Surrogate-model predictions

HfSiO4 [I41/amd], 1NN complex of Ba on the Hf sublattice with Si substituting for O; estimated HSE06 (remark: shallow levels aren't counted); transition level for -2/-4 relative to the VBM 5.06 eV
α-quartz SiO2, Sr on Si's site next to interstitial Na; ML-predicted HSE06 (remark: shallow levels aren't counted); thermodynamic +2/+1 level above the valence band 0.38 eV